These calculated values have been blurred a little, so none is exact.

At the approximate HSE06 level, the E_bind for neutral defects (energy cost of separating the pair) for a pair made of an interstitial fluorine atom and arsenic at the silicon position in α-quartz SiO2 (P3_221) (remark: F_i can rearrange into a lower defect) is about 3.76 eV.
The approximate HSE06 E_bind for neutral defects (energy cost of separating the pair) for Ca on Ga's site next to Fe on Ga's site in β-Ga2O3 (C2/m) is about 0.65 eV.
If approximate HSE06 is used for Be on Ga's site next to Se on As's site in zinc-blende GaAs (F-43m), the resulting E_bind for neutral defects (energy cost of separating the pair) is about 2.3 eV.
In approximate HSE06, the E_bind for neutral defects (energy cost of separating the pair) associated with P on N's site next to S on N's site in wurtzite GaN (P63mc) is -0.52 eV.
For a system consisting of a pair made of an interstitial lithium atom and substitutional tin in Si, the approximate HSE06 E_bind for neutral defects (energy cost of separating the pair) is 0.27 eV.
The E_bind for neutral defects (energy cost of separating the pair) for a pair made of an interstitial iron atom and substitutional indium in Si, according to approximate HSE06, is 1.13 eV.
